Machine-learning estimates, not calculations

[ML-estimated r2SCAN+rVV10] cubic LaZn(110)/cubic PdCu3(100): ideal work of separation (W_sep) = 2.99 J m⁻²
[ML-estimated r2SCAN+rVV10] rhombohedral TlBiTe2(0001)/rhombohedral Bi2Te2Se(0001): ideal work of separation (W_sep) = 0.31 J m⁻²
[ML-estimated r2SCAN+rVV10] TaN(10-10) (P-62m)/orthorhombic YGe(010): ideal work of separation (W_sep) = 3.33 J m⁻²
[ML-estimated r2SCAN+rVV10] α-Al(111)/orthorhombic TaNi3(001): ideal work of separation (W_sep) = 4.04 J m⁻²
[ML-estimated r2SCAN+rVV10] orthorhombic SrCaGe(100)/rhombohedral CdCl2(0001): ideal work of separation (W_sep) = 0.41 J m⁻²
[ML-estimated r2SCAN+rVV10] hexagonal YGa2(10-11)/4H SiC(11-20) (remark: this method failed a lab check: work of separation): ideal work of separation (W_sep) = 2.2 J m⁻²
[ML-estimated r2SCAN+rVV10] cubic LaSn3(100)/hexagonal TaS2(0001): ideal work of separation (W_sep) = 1.73 J m⁻²
[ML-estimated r2SCAN+rVV10] Fm-3m TmN(100) on R-3m CuAlO2(01-12): ideal work of separation (W_sep) = 0.89 J m⁻²
[ML-estimated r2SCAN+rVV10] P-421c Pd4S(100) on P63/mmc MgMoN2(0001) (remark: this method failed a lab check: work of separation): ideal work of separation (W_sep) = 2.99 J m⁻²
[ML-estimated r2SCAN+rVV10] α-Ti3SiC2(0001)/cubic ZrMo2(110): ideal work of separation (W_sep) = 5.13 J m⁻²
[ML-estimated r2SCAN+rVV10] cubic YB6(111)/rhombohedral La4Ti3O12(0001) (remark: this method failed a lab check: work of separation): ideal work of separation (W_sep) = 1.45 J m⁻²
[ML-estimated r2SCAN+rVV10] hcp Er(0001)/cubic NbN(100): ideal work of separation (W_sep) = 3 J m⁻²
[ML-estimated r2SCAN+rVV10] P-3m1 Ag2BaS2(0001) on Fm-3m ZrO2(110): ideal work of separation (W_sep) = 0.98 J m⁻²
[ML-estimated r2SCAN+rVV10] cubic KHgF3(110)/cubic YNiBi(100): ideal work of separation (W_sep) = 2.81 J m⁻²
[ML-estimated r2SCAN+rVV10] rhombohedral NaRhO2(10-14)/rhombohedral CuRhO2(01-12): ideal work of separation (W_sep) = 2.54 J m⁻²
[ML-estimated r2SCAN+rVV10] P63/mmc ZrNi3(0001) on Fm-3m Au(100): ideal work of separation (W_sep) = 3.36 J m⁻²